Calculated results with some random noise added

When Be vacancy in wurtzite BeO (space group P63mc) is calculated with approximate HSE06, the -1/-2 thermodynamic level below the CBM is 7.44 eV.
When a complex of a S atom occupying an O site and Sn at a Hf site in monoclinic HfO2 is calculated with approximate HSE06 (remark: the host may rearrange around S_O–Sn_Hf(+6); S_O–Sn_Hf(+6) may not be converged; a level of S_O–Sn_Hf may be missing), the transition level below conduction band (+6/+4) is 4.94 eV.
When the first-neighbour pair formed by Ca at a site normally held by Y and F at a site normally held by O in cubic Y2O3 (space group Ia-3) is calculated with approximate HSE06 (remark: a level of Ca_Y–F_O(-1) may be missing), the charge transition level (-1/-2) below the conduction band minimum is 0.13 eV.
We ran approximate HSE06 on the P-on-C substitution next to the As-on-C substitution in cubic diamond (C) (remark: As_C–P_C(-1) has rearranged away from the named sites; the host may rearrange around As_C–P_C(-1); As_C–P_C(-2) has rearranged away from the named sites; the host may rearrange around As_C–P_C(-2)) and found that its transition level below conduction band (-1/-2) is 0.46 eV.
We ran approximate HSE06 on aluminum on the zirconium site next to tungsten at a hafnium site in Hf0.5Zr0.5O2 in hafnia's polar orthorhombic form, with Hf and Zr in alternate (001) planes (remark: some electrons of Al_Zr–W_Hf(-4) may be the host's own) and found that its transition level below conduction band (-3/-4) is 0.54 eV.
We ran approximate HSE06 on a nearest-neighbor pair of a vacant O site and F at an O site in bixbyite Sc2O3 and found that its +2/+1 thermodynamic level below the CBM is 1.88 eV.
We ran approximate HSE06 on C on S's site next to a vacancy of W in bulk 2H-WS2 and found that its transition level below conduction band (0/-1) is 0.39 eV.
When Si on Sb's site next to a vacancy of Sb in zinc-blende GaSb (space group F-43m) is calculated with approximate HSE06 (remark: Si_Sb–v_Sb can rearrange into a lower defect), the energy of the +2/0 transition below the conduction band bottom is 0.74 eV.
We ran approximate HSE06 on the Li_Mg substitutional defect paired with a vacant Mg site at nearest-neighbour distance in rock-salt MgO and found that its CBM-referenced depth of ε(-1/-2) is 5.62 eV.
When F in place of one O atom in alpha-quartz SiO2 is calculated with approximate HSE06, the transition level below conduction band (+1/-1) is 2.63 eV.
We ran approximate HSE06 on the first-neighbour pair formed by the V_F defect and substitutional La on the Ca site in CaF2 (space group Fm-3m) and found that its 0/-1 transition level relative to the CBM (downward) is 0.68 eV.
When the Sb_Si-Zn_Si complex in c-Si is calculated with approximate HSE06, the charge transition level (0/-1) below the conduction band minimum is 0.99 eV.
We ran approximate HSE06 on the nearest-neighbour configuration of substitutional F on the O site and a single N atom replacing O in θ-Al2O3 and found that its CBM-referenced depth of ε(0/-2) is 0.29 eV.
When the H_i-H_i complex in wurtzite ZnO (space group P63mc) is calculated with approximate HSE06, the +2/0 level below the conduction band minimum is 0.13 eV.
We ran approximate HSE06 on a nearest-neighbor pair of a V_Zn vacancy and sodium substituting for zinc in sphalerite (ZnS) (remark: Na_Zn–v_Zn can rearrange into a lower defect) and found that its transition level below conduction band (-1/-3) is 1.37 eV.
When the C_N-C_N complex in beta-Si3N4 (space group P63/m) is calculated with approximate HSE06, the energy of the 0/-2 transition below the conduction band bottom is 1.81 eV.